junction between InP and In0.125Al0.75Ga0.125P on a (001) GaAs substrate; ML-HSE06 with spin–orbit coupling; estimated second layer's gap: 1.95 eV
BaVBiMo4S3O16 in P-1; ML-r2SCAN+U; Poisson ratio: 0.283